# Output of a DFT surrogate

ML-r2SCAN predicts that LaNb7Tl2S14 [No. 164] has a formation energy from the elements of -1.34 eV atom⁻¹. ML-r2SCAN predicts that Mn3MoN3 [P63/mmc] has a formation energy from the elements of -0.45 eV atom⁻¹. ML-r2SCAN with HSE06's shift gives S71Ge16Te13 glass (remark: a learned potential made the glass; this method failed a lab check) a predicted optical band gap Eg from the Tauc plot of 1.67 eV. ML-r2SCAN+rVV10 gives Al0.66B0.34O1.5 glass (remark: a learned potential made the glass) a mass density (ρ) of 2.78 g/cc.